Within ML-DFT-HSE06, HfIn₂O₅ (P3̄m1) is found to have a predicted band gap of 2.89 eV.

VIrYO (P4/nmm) was studied in ML-DFT-HSE06, where its predicted band gap equals 0.00 eV.

Sc₂VO₈As (I4̄m2) was studied in ML-GW (G₀W₀@r2SCAN), where its predicted band gap equals 5.45 eV.

Within ML-DD-RSH-CAM, C₂₄H₁₆O₄ (C2) is found to have a predicted band gap of 4.93 eV.

Within ML-DFT-HSE06, In₃YO₃ (P3m1) is found to have a predicted band gap of 0.00 eV.

Zn2In3FeS8 (R-3m) was studied in ML-DFT-HSE06, where its predicted band gap equals 1.71 eV.

Within ML-DFT-HSE06, Lu₄PbSe₅ (R3̄m) is found to have a predicted band gap of 0.00 eV.

Ni₈HfPb₇Te₁₆ (Pm) was studied in ML-DFT-HSE06, where its predicted band gap equals 0.00 eV.

TaEuW2S8 (I-4) was studied in ML-DFT-HSE06, where its predicted band gap equals 0.04 eV.

Li2Ga5Si5Ag3S20 (I-4) was studied in ML-DFT-HSE06, where its predicted band gap equals 3.69 eV.

Within ML-DFT-HSE06, Hf2TeO3 (P-3m1) is found to have a predicted band gap of 0.66 eV.

ordered CdSe₀.₂S₀.₈ (I4̄m2) was studied in ML-DFT-HSE06, where its predicted band gap equals 1.92 eV.

SnZr₁₀O₂₁ (P1̄) was studied in ML-DFT-HSE06, where its predicted band gap equals 3.19 eV.

Mn₂LaBaS₅ (P4/mmm) was studied in ML-DFT-HSE06, where its predicted band gap equals 0.00 eV.

Within ML-DFT-HSE06, Rh₂Pt (Cmcm) is found to have a predicted band gap of 0.00 eV.

Within ML-DFT-HSE06, IrTaSe₄ (Pmn2₁) is found to have a predicted band gap of 0.64 eV.

Within ML-DFT-HSE06, Mo₂K₃O₆F₃ (P6₃/mmc) is found to have a predicted band gap of 5.21 eV.

Within ML-DFT-HSE06, NaGaTi2O6 (Cmcm) is found to have a predicted band gap of 4.85 eV.

Within ML-DFT-HSE06, Ti₆NaO₁₁ (C2/m) is found to have a predicted band gap of 0.78 eV.

RhCo₇Ag₈O₁₆ (R3̄m) was studied in ML-DFT-HSE06, where its predicted band gap equals 2.37 eV.

Within ML-DFT-HSE06, RuFe₅Ti₆ (Immm) is found to have a predicted band gap of 0.00 eV.

Within ML-DFT-HSE06, Y₉Gd₆La₅O₃₀ (C2) is found to have a predicted band gap of 5.37 eV.

MnBa₂S₃ (Pnma) was studied in ML-DFT-HSE06, where its predicted band gap equals 2.81 eV.

Within ML-DFT-HSE06, Ag3PO4 (I-42m) is found to have a predicted band gap of 1.60 eV.

Within ML-DFT-HSE06, Rb₃Cs₃AsClO₅ (F4̄3m) is found to have a predicted band gap of 3.18 eV.

Within ML-DD-r2SCANH with spin-orbit coupling, CsCaLuF6 (P3) is found to have a predicted band gap of 11.16 eV.

MoCaSr₂N₄ (Ibam) was studied in ML-DFT-HSE06, where its predicted band gap equals 2.66 eV.

Na2LiTlH4 (Pmn21) was studied in ML-HSE06+D3, where its predicted band gap equals 2.44 eV.

Within ML-DFT-HSE06, NpBa₂Cs₃Se₆ (C2/m) is found to have a predicted band gap of 1.34 eV.

ZnInBiSe2S2 (P63/mmc) was studied in ML-GW (G₀W₀@r2SCAN), where its predicted band gap equals 1.47 eV.

Within ML-DFT-HSE06, PaSr₂Na₃S₆ (C2/m) is found to have a predicted band gap of 3.39 eV.

Within ML-DFT-HSE06, BiZr3F15 (P-1) is found to have a predicted band gap of 6.94 eV.